Estimates, from a fitted model

ML-estimated band gap [eV]:
SnAgPO$_{5}$ = 3.60
molybdenum tungsten sulfide (Mo$_{0.23}$W$_{0.77}$S$_{2}$) = 2.07
Sr5Ca4Yb8O21 (I4/m) = 4.08
Ge$_{5}$K$_{4}$Se$_{16}$Zn$_{4}$ = 2.26
ZnSe$_{0.75}$S$_{0.25}$ = 2.78
GaP$_{0.94}$As$_{0.06}$ = 2.18
Ba$_{3}$CoClO$_{4}$ = 2.20
NaCl$_{0.8}$F$_{0.2}$ = 8.39
Tl$_{2}$MgSn$_{0.27}$Si$_{0.73}$S$_{4}$ = 2.45
K2La2Zr3O10 = 4.88
Cu$_{2}$CdGe$_{0.17}$Sn$_{0.83}$Se$_{4}$ = 0.97
barium lanthanum palladium oxide (BaLa$_{2}$PdO$_{5}$) = 2.63
KAs$_{0.2}$Bi$_{0.8}$Se$_{2}$ = 0.89
Nd$_{3}$Mg$_{0.5}$Ge$_{0.3}$Si$_{0.7}$S$_{7}$ = 2.67
RbHgSb0.9Sc0.1Se3 = 1.66
FeBi(SO$_{3}$)$_{3}$ = 2.61